{"formula": "AlB12H12", "sg": "P-1", "xc": "ML-hybrid DFT (HSE06)", "estimated band gap [eV]": 2.5}
{"formula": "FrKMg2Al2F12", "sg": "Pmmn", "xc": "an ML model of an optimally tuned hybrid with spin-orbit coupling", "estimated band gap [eV]": 11.3}
{"formula": "SnTeS", "sg": "P21/c", "xc": "ML-hybrid DFT (HSE06)", "estimated band gap [eV]": 1.6}
{"formula": "Fr2RbHgF6", "sg": "Fm-3m", "xc": "ML-hybrid DFT (HSE06)", "estimated band gap [eV]": 0.3}
{"formula": "Ba2PbGeO5", "sg": "C2", "xc": "ML-hybrid DFT (HSE06)", "estimated band gap [eV]": 4.0}
{"formula": "Pb2TeO6", "sg": "P-31c", "xc": "ML-hybrid DFT (HSE06)", "estimated band gap [eV]": 2.4}
{"formula": "In32NP31", "sg": "P-43m", "xc": "ML-hybrid DFT (HSE06)", "estimated band gap [eV]": 1.1}
{"formula": "Y6Ge2Te7Se5", "sg": "C2/m", "xc": "ML-hybrid DFT (HSE06)", "estimated band gap [eV]": 1.0}
{"formula": "Ta3Co2Cu6Rh4", "sg": "P-3m1", "xc": "ML-hybrid DFT (HSE06)", "estimated band gap [eV]": 0.0}
{"formula": "C12H24Cl4CuRu6O8S2", "sg": "P-1", "xc": "ML-hybrid DFT (HSE06)", "estimated band gap [eV]": 1.8}
{"formula": "CsMg5ZnAl5Te14", "sg": "P1", "xc": "ML-hybrid DFT (HSE06)", "estimated band gap [eV]": 2.9}
{"formula": "Sr2Ir4Bi3Sb", "sg": "P-4m2", "xc": "ML-hybrid DFT (HSE06)", "estimated band gap [eV]": 0.0}
{"formula": "C21H14BrClS2", "sg": "Pmn21", "xc": "ML-hybrid DFT (HSE06)", "estimated band gap [eV]": 3.3}
{"formula": "Rb5Ga3O6F2", "sg": "P1", "xc": "ML-hybrid DFT (HSE06)", "estimated band gap [eV]": 4.6}
{"formula": "Fr2KTl3BrCl7", "sg": "Fm-3m", "xc": "ML-hybrid DFT (HSE06)", "estimated band gap [eV]": 2.7}
{"formula": "Be2VN3", "sg": "Cc", "xc": "ML-hybrid DFT (HSE06)", "estimated band gap [eV]": 2.6}
{"formula": "LiScNpS4", "sg": "Imma", "xc": "ML-G0W0 with spin-orbit coupling", "estimated band gap [eV]": 2.4}
{"formula": "Cs3SnO2", "sg": "Pnnm", "xc": "ML-hybrid DFT (HSE06)", "estimated band gap [eV]": 0.7}
{"formula": "K2YI5", "sg": "Pnma", "xc": "ML-hybrid DFT (HSE06)", "estimated band gap [eV]": 4.0}
{"formula": "LaScTe3", "sg": "Pnma", "xc": "ML-hybrid DFT (HSE06)", "estimated band gap [eV]": 0.8}
{"formula": "BaMg2V2O8", "sg": "R-3", "xc": "ML-hybrid DFT (HSE06)", "estimated band gap [eV]": 5.3}
{"formula": "Ba2MgZnAs2Cl2", "sg": "R3m", "xc": "ML-hybrid DFT (HSE06)", "estimated band gap [eV]": 1.7}
{"formula": "RbTl7Te2Se6", "sg": "Pna21", "xc": "ML-hybrid DFT (HSE06)", "estimated band gap [eV]": 0.9}
{"formula": "Sc2PtIn2", "sg": "P4/mbm", "xc": "ML-hybrid DFT (HSE06)", "estimated band gap [eV]": 0.0}